Predictions of a model fitted to DFT:

AgAlS2 in P-4m2, (112) surface, from the bulk band edges
functional: ML-r²SCAN
ionization potential: 6.05 eV

RbNaAs (rubidium sodium arsenide) in Fmm2, no. 42
functional: ML-r2SCAN+rVV10
electron effective mass: 0.264 m_e

Ag₃PbGaO₄ (silver lead gallium oxide) in P31m, no. 157
functional: ML-r²SCAN
formation energy: -0.91 eV/atom

HgAg₂GeSSe₃ in Cm, no. 8, neutral V_Ag, Ag-rich
functional: ML-r²SCAN
formation energy: 0.39 eV